Wherever a method is named below, the value is a machine-learned estimate of what it would give, not a calculation or measurement. Some random noise has been added.

The binding energy (neutral defects, positive means attraction) that ML-estimated DFT-HSE06 assigns to the P-Sc pair (P<sub>O</sub>–Sc<sub>i</sub>) in cubic yttrium oxide (Ia-3, no. 206) is 4.6 eV.
Within the ML-estimated DFT-HSE06 approximation, the E_b for neutral defects (positive if bound) for the complex formed by Sc-site Ru and O-site Bi (Ru_Sc–Bi_O) in cubic scandium(III) oxide takes the value about 2.4 eV.
As for one beryllium atom in place of a host Si atom where Ti2AlN meets Si(001) (remark: an idealized interface), the interface segregation energy (referenced to the dopant inside the semiconductor, negative if the best interface site attracts it) with ML-estimated DFT-r2SCAN comes out at -2.29 eV.
For the interfacial work of separation of an overlayer of Sn(100) on AlF3(01-12) (rhombohedral trifluoride structure) with hydrogen at 0.40 monolayer coverage at the buried interface (remark: this method failed a lab check: a work of adhesion's change between two substrates), ML-estimated r2SCAN+rVV10 yields 0.32 J/m².
The value we adopt for the ML-estimated DFT-r2SCAN dopant segregation energy (best interface site relative to the semiconductor interior, negative if the interface is preferred) of the selenium-on-Ge substitution at the junction of Lu5Si3 and Ge(001) (remark: an idealized interface) is -3.4 eV.
Q: What is the ML-estimated DFT-HSE06 binding energy (positive if they attract) (between neutral defects) for a vacancy of Si next to interstitial Pd in diamond cubic Si (Fd-3m)? A: 3.8 eV.
Property: binding energy (positive if they attract) (between neutral defects); system: Mg replacing Zn adjacent to a B interstitial defect (Mg_Zn–B_i) in indium gallium zinc oxide (InGaZnO4) (P2/m, #10, an ordered alloy); ML-estimated DFT-HSE06 value: about 1.1 eV.
The binding energy (positive if they attract) (between neutral defects) obtained with ML-estimated DFT-HSE06 for Re on Si's site next to interstitial Ni in HfSiO4 (I41/amd) is 5.5 eV.
ML-estimated DFT-HSE06 predicts the pairing energy (neutral pair from neutral constituents, energy cost of separating the pair) for a titanium interstitial paired with a ruthenium interstitial (Tiᵢ–Ruᵢ) in wurtzite BeO to be 0.4 eV.
Result for Nb2O5(111) (B-type pentoxide structure) covered first with 3/4 ML of boron and then with Ru(0001) (remark: this method failed a lab check: a work of adhesion's change between two substrates), ML-estimated r2SCAN+rVV10 level, relaxed separation energy per unit area: 1.44 J/m².
In this work, the total cluster binding energy for the PBeV cluster in diamond-cubic Ge (Fd-3m) (remark: all defects neutral) at the ML-estimated DFT-HSE06 level is 2.1 eV.
Our ML-estimated r2SCAN+rVV10 estimate of the work of separation (relaxed separated slabs minus the joined interface, per unit area, with the impurity on its preferred side) for the interface between In(101) and B-terminated MgB2(0001) (aluminium diboride structure) containing 8.2 atoms of zirconium per square nanometre (remark: this method has passed no lab check, and failed one on pairs that react) is 2.9 J/m².
